At the ML-r2SCAN+rVV10 level, Ag2 As1 Rb1 Se4 [I222, No. 23] shows a hole density of states mass of 0.49 m_e. According to ML-HSE06, BaRa4S5 [C2/m] has a predicted least direct gap of 3.32 eV. According to ML-r2SCAN+rVV10 shifted to the HSE06 gap, Ge2 S1 Sb2 Te4 [P-3m1, No. 164] has a direct absorption at 589 nm of 83.8 per μm. At the ML-r2SCAN+rVV10 level, Mn2 Se2 [P63/mmc, No. 194] shows a vibrational free energy (600 K) of -184 meV/atom. At the ML-r²SCAN level, Os4 P12 Y1 [Im-3, No. 204] shows a Poisson ratio of 0.244. At the ML-PBEsol level, Er5 Tl3 [P63/mcm, No. 193] shows a density of 11.1 g/cm³. At the ML-r2SCAN+rVV10 level, Mn1 S2 [R3m, No. 160] shows a predicted least direct gap slope with log volume of 0.89 eV. At the ML-r2SCAN+U level, Na2Mn2Cl3F3 [R32] shows a minimum lattice thermal conductivity of 0.740 W/(m K).